These notes report only estimates from a machine-learned model of what the named methods would give, not calculations or measurements. Some random noise has been added.

In this work, the pairing energy (neutral defects, positive = bound) for the Fe-O pair (Fe_Si–O_Ge) in zinc-blende GeSi (F-43m, ordered alloy structure) at the surrogate DFT-HSE06 level is 1.53 eV.
For a film of palladium(111) on Zr-terminated zirconium diboride (0001) with 11.5 atoms of chlorine per square nanometre at the interface (remark: not checked against measurements), surrogate DFT-r2SCAN gives the work of separation after relaxation as 0.37 J m-2.
Surrogate DFT-r2SCAN predicts the segregation energy (negative when the best interface site is more stable than a site inside the semiconductor) for substitutional beryllium where amorphous SiO1.22N0.52 meets silicon(100) (remark: an idealized interface; a learned potential made the glass) to be -1.31 eV.
The pair binding energy (neutral charge states, negative if unbound) for monolayer molybdenum disulfide containing a single iron atom replacing Mo and an adsorbed zirconium atom as nearest neighbours, according to surrogate DFT-HSE06, is 3.2 eV.
The surrogate DFT-r2SCAN prediction for the bulk-to-interface transfer energy (dopant energy at the best interface site minus that in the semiconductor) of an interface between Ru2Si and germanium(111) containing arsenic on a host lattice site (remark: an idealized interface) is about -1.23 eV.
Property: work of separation after relaxation; system: the nickel(001)/Pd-terminated PdCoO2(0001) interface with 10.4 nitrogen atoms per square nanometre (remark: this method has passed no lab check, and failed one on pairs that react); surrogate r2SCAN+rVV10 value: 2.9 J m-2.
Based on surrogate DFT-r2SCAN, the segregation energy (best interface site versus semiconductor bulk, negative values favour pile-up) for beryllium on the Si sublattice at the silicon(100) face beneath a layer of amorphous Sc0.8Y0.2O1.5 (remark: an idealized interface; a learned potential made the glass) is estimated at about -0.8 eV.
Turning to the La_Si–S_Si center in Si, the surrogate DFT-HSE06 binding energy (positive if they attract) (between neutral defects) amounts to about 2.99 eV.
The surrogate DFT-r2SCAN prediction for the work of separation after relaxation of potassium(110) bonded to titanium monosilicide (001) with 3.5e14 atoms/cm² of fluorine in between (remark: not checked against measurements) is 0.86 J m-2.
